Estimates, from a fitted model

For each compound: ML-estimated average volume per atom [Å³]; ML-estimated bulk modulus [gigapascals]; ML-estimated melting point [K]; ML-estimated formation enthalpy [eV/atom]
Dy4Sn2Se3O7 is 16.37 111 1903 -2.8
CsBaYb6P3O18 is 13.61 107 1961 -3.4
Ag5ClHg3I3Te2 is 29.8 24.7 714 -0.29
KCuH6Ir5N3O is 11.48 94 967 -0.16
Yb4As6Ru7 is 16.58 135 1798 -0.79
CoH3CAsO4 is 11.20 33.9 672 -1.0
B3Ba3NO10 is 14.02 59 1316 -2.7
CrNiSbSe6 is 21.8 46.8 957 -0.37
MnHAu2 [Fm-3m] is 13.33 109 995 -0.08
Sr2NiO1.7C0.3Cu2S2 [I4/mmm] is 15.59 74 1482 -1.5
GeMo2O13SrTe2 is 14.07 53 1087 -1.9
CaBi2Cu2Se2O4 [I4/mmm] is 16.74 62 1196 -1.3
SrTl8O6F4 is 18.74 51 888 -1.4
Ba0.7Sr0.3Si2 is 25.7 39.6 1503 -0.46
RbCdC0.8P0.2O3F is 15.06 61 1167 -2.0
LaV2Al3H6O14 is 9.86 79 1103 -2.4
Ge10B3Br3O13 is 18.01 25.0 850 -1.6
Na3La(AsS4)2 is 24.6 25.6 893 -1.0
Mg7P8Fe9 is 13.61 113 1464 -0.58
Sr3MgSnO6 [R-3c] is 13.87 113 2066 -2.9
TlV3I2O12 is 14.76 45.3 903 -1.6
Sr3Te10 is 32.7 29.6 1030 -0.9
Ti0.25Zr0.25Hf0.25Sn0.225Pd0.025O2 is 11.41 184 1971 -3.1
Y4Si2TiS9F6 is 18.88 63 1374 -2.6